Estimated by a model fitted to DFT

When Ir (100) [Fm$\bar{3}$m] covered by PrMg$_{2}$ (110) [Fd$\bar{3}$m] is calculated with ML-predicted r²SCAN+rVV10, the work of separation is 4.44 J/m².

We ran ML-predicted r²SCAN+rVV10 on Bi$_{2}$O$_{2}$Te (101) [I4/mmm] covered by La$_{2}$O$_{3}$ (0001) [P$\bar{3}$m1] and found that its work of separation is 0.46 J/m².

When FeNi$_{3}$ (111) [Pm$\bar{3}$m] covered by Hf (0001) [P6$_{3}$/mmc] is calculated with ML-predicted r²SCAN+rVV10, the work of separation is 4.73 J/m².

We ran ML-predicted r²SCAN+rVV10 on P63/mmc Be(0001) on Fm-3m LaN(100) (remark: this method failed a lab check: work of separation) and found that its work of separation is 1.65 J/m².

We ran ML-predicted r²SCAN+rVV10 on YGe (010) [Cmcm] covered by Zr$_{5}$Te$_{4}$ (110) [I4/m] and found that its work of separation is 1.13 J/m².

When C2/m Nb6C5(11-1) on R-3m PtCoO2(01-12) is calculated with ML-predicted r²SCAN+rVV10, the work of separation is 3.12 J/m².

When Ta-terminated TaN (0001) (tungsten carbide type) covered by Pd (001) is calculated with ML-predicted r²SCAN+rVV10 (remark: this method has passed no lab check, and failed one on pairs that react), the work of separation is 5.88 J/m².

When Sr (0001) [P6$_{3}$/mmc] covered by TiSi$_{2}$ (001) [Fddd] is calculated with ML-predicted r²SCAN+rVV10, the work of separation is 1.7 J/m².

When Ti-terminated 211 MAX-type Ti$_{2}$SnC (0001) covered by Ni (001) is calculated with ML-predicted r²SCAN+rVV10 (remark: this method has passed no lab check, and failed one on pairs that react), the work of separation is 5.25 J/m².

When Pnma Ni2Ge(101) on Cmcm ZrGe2(021) is calculated with ML-predicted r²SCAN+rVV10, the work of separation is 2.71 J/m².

When scheelite-type HfGeO$_{4}$ (112) covered by Ta (110) is calculated with ML-predicted r²SCAN+rVV10 (remark: this method failed a lab check: a work of adhesion's change between two substrates), the work of separation is 3.09 J/m².

When HgCdTe$_{2}$ (100) [P$\bar{4}$m2] [zincblende (110)] covered by FePd (101) [P4/mmm] is calculated with ML-predicted r²SCAN+rVV10 (remark: this method failed a lab check: work of separation), the work of separation is 1.56 J/m².

When P63/mmc PtSn(10-10) on I-42d ZnGeAs2(110) is calculated with ML-predicted r²SCAN+rVV10 (remark: this method failed a lab check: work of separation), the work of separation is 1.51 J/m².

When I-4 Zr3Te(100) on Fm-3m Pt(110) is calculated with ML-predicted r²SCAN+rVV10, the work of separation is 5.4 J/m².

We ran ML-predicted r²SCAN+rVV10 on MoN-terminated δ-MoN-type MoN (11$\bar{2}$0) covered by Sc (0001) (remark: this method has passed no lab check, and failed one on pairs that react) and found that its work of separation is 4.2 J/m².

When Pt (100) [Fm$\bar{3}$m] covered by TiSi$_{2}$ (010) [Fddd] is calculated with ML-predicted r²SCAN+rVV10, the work of separation is 4.8 J/m².

We ran ML-predicted r²SCAN+rVV10 on ZnO (0001)A [P6$_{3}$mc] covered by TiSi (001) [Pnma] (remark: this method failed a lab check: work of separation) and found that its work of separation is 2.41 J/m².

We ran ML-predicted r²SCAN+rVV10 on Ni$_{3}$P (100) [I$\bar{4}$] covered by DyH$_{2}$ (111) [Fm$\bar{3}$m] and found that its work of separation is 2.54 J/m².

When Pr$_{2}$O$_{2}$Te (101) [I4/mmm] covered by WN (10$\bar{1}$0) [P$\bar{6}$m2] is calculated with ML-predicted r²SCAN+rVV10 (remark: this method failed a lab check: work of separation), the work of separation is 0.88 J/m².

We ran ML-predicted r²SCAN+rVV10 on CoPt (001) [P4/mmm] covered by W (111) [Im$\bar{3}$m] and found that its work of separation is 5.18 J/m².

We ran ML-predicted r²SCAN+rVV10 on VN (100) [Fm$\bar{3}$m] covered by TaB$_{2}$ (10$\bar{1}$2) [P6/mmm] and found that its work of separation is 2.49 J/m².

When Ta$_{2}$C (0001) [P$\bar{3}$m1] covered by PrPt$_{2}$ (111) [Fd$\bar{3}$m] is calculated with ML-predicted r²SCAN+rVV10, the work of separation is 3.94 J/m².

When BaTiO$_{3}$ (100) [P4mm] covered by Bi$_{2}$O$_{2}$Se (112) [I4/mmm] is calculated with ML-predicted r²SCAN+rVV10, the work of separation is 0.77 J/m².

When YPt$_{3}$ (110) [Pm$\bar{3}$m] covered by Ta$_{2}$Se$_{3}$ (10$\bar{1}$) [P2$_{1}$/m] is calculated with ML-predicted r²SCAN+rVV10, the work of separation is 1.83 J/m².